Q: What does ML-r²SCAN+rVV10 give for LiAlZn4InAgS8 (space group Pm)?
A: The cohesive energy (E_coh) is 3.60 eV atom⁻¹.

Q: What does ML-r²SCAN give for IrCu3Si2 (space group Pm)?
A: The interband ε_2 at 0.75 eV is 30.3.

Q: What does ML-r²SCAN give for Ho2OTeF2 (space group P63/m)?
A: The m* of holes parallel to the (001) plane is 1.97 m_e.

Q: What does ML-r²SCAN+rVV10 shifted to the HSE06 gap give for BaInTiNbO6 (space group No. 160)?
A: The n_o(589 nm) is 2.64.